Machine-learning estimates, not calculations

α-quartz SiO2 in P3221, nearest-neighbour configuration of the Be interstitial and substitutional C on the O site by surrogate HSE06 -> binding energy (positive if they attract) (C_O(0) + Be_i(+2) → C_O–Be_i(+2)) 0.74 eV
4H-SiC in P63mc, As on C's site next to Ga on Si's site by ML-estimated HSE06 (remark: shallow levels aren't counted) -> E_C − ε(+1/0) 3.14 eV
silicon, Na at an interstitial site immediately neighbouring the Te_Si substitutional defect by ML-estimated HSE06 -> energy gain upon Te_Si(+2) + Na_i(+1) → Te_Si–Na_i(+3) -0.74 eV
zinc-blende GaAs, Al_Ga-V_Ga pair by estimated HSE06 -> neutral-state association energy 0.03 eV
rutile GeO2, first-neighbour pair formed by As occupying one Ge site and the S_O substitutional defect by ML-estimated HSE06 (remark: shallow levels aren't counted) -> (+1/-1) level measured from the valence band maximum 3.44 eV
HfZrO4 in Pc, W_Zr substitutional defect paired with a single Y atom replacing Zr at nearest-neighbour distance, an ordered alloy by surrogate HSE06 (remark: shallow levels aren't counted) -> transition level for +1/0 relative to the VBM 3.29 eV
Cu2O in Pn-3m, interstitial Co diffusion, cuprite, charge 0 by ML-HSE06 -> energy barrier for diffusion (excluding formation) 0.53 eV
antiferrodistortive SrTiO3, first-neighbour pair formed by one Zr atom in place of a host Sr atom and an interstitial H atom by surrogate HSE06 -> complex binding energy for total charge +3 0.17 eV